Surrogate-model predictions for materials that may not exist (not simulated directly)

Mg7Ti7BeP2O27 (P4mm), (110) surface, from the bulk band edges by ML-DFT (r2SCAN) => valence band maximum below the vacuum level 6.80 eV
(010) ScTaO4 surface (P2/c, No. 13), from the bulk band edges by ML-DFT (r2SCAN) => valence band maximum below the vacuum level 7.38 eV